Estimated by a model fitted to DFT

We ran ML-predicted r2SCAN+rVV10 on P4/mmm FePt(100) on P63/mmc NiSb(10-11) and found that its interfacial work of separation is 3.67 J m-2.

We ran ML-predicted r2SCAN+rVV10 on orthorhombic WTe2(001) with a cubic Ta(111) overlayer and found that its interfacial work of separation is 1.68 J m-2.

We ran ML-predicted r2SCAN+rVV10 on orthorhombic PdSi(011) with a tetragonal V3B2(100) overlayer and found that its interfacial work of separation is 4.43 J m-2.

When Pnma IrSi(011) on I-42d CuInSe2(101) is calculated with ML-predicted r2SCAN+rVV10 (remark: this method failed a lab check: work of separation), the interfacial work of separation is 1.35 J m-2.

When cubic Nb(100) with a cubic TaC(100) overlayer is calculated with ML-predicted r2SCAN+rVV10, the interfacial work of separation is 5.14 J m-2.

We ran ML-predicted r2SCAN+rVV10 on trigonal CaI2(0001) with a cubic CeO2(111) overlayer and found that its interfacial work of separation is 0.24 J m-2.

We ran ML-predicted r2SCAN+rVV10 on cubic ThGe(100) with a tetragonal BaNb4O6(001) overlayer and found that its interfacial work of separation is 2.12 J m-2.

When Im-3m W(110) on Fddd RuAl2(111) is calculated with ML-predicted r2SCAN+rVV10 (remark: this method failed a lab check: work of separation), the interfacial work of separation is 3.64 J m-2.

When monoclinic InGa3N4(010) [wurtzite (11-20)] with a monoclinic Ag2ZnSiO4(010) overlayer is calculated with ML-predicted r2SCAN+rVV10, the interfacial work of separation is 1.33 J m-2.

We ran ML-predicted r2SCAN+rVV10 on orthorhombic RuAl2(111) with a tetragonal TaRu(111) overlayer (remark: this method failed a lab check: work of separation) and found that its interfacial work of separation is 4.15 J m-2.

We ran ML-predicted r2SCAN+rVV10 on monoclinic HgCdO2(010) with a cubic Li2Te(110) overlayer and found that its interfacial work of separation is 1.06 J m-2.

When tetragonal W5Si3(110) with a monoclinic NbSb2(10-1) overlayer is calculated with ML-predicted r2SCAN+rVV10, the interfacial work of separation is 2.03 J m-2.

When cubic TiIr3(111) with a cubic YbIn(110) overlayer is calculated with ML-predicted r2SCAN+rVV10, the interfacial work of separation is 3.25 J m-2.

When tetragonal MnPd(110) with an orthorhombic Mo2C(010) overlayer is calculated with ML-predicted r2SCAN+rVV10, the interfacial work of separation is 3.44 J m-2.

We ran ML-predicted r2SCAN+rVV10 on hexagonal ZrNi3(10-10) with an orthorhombic TaNi3(100) overlayer and found that its interfacial work of separation is 4.88 J m-2.

We ran ML-predicted r2SCAN+rVV10 on hexagonal MgB2(10-10) with a hexagonal Ti2GaC(0001) overlayer and found that its interfacial work of separation is 5.69 J m-2.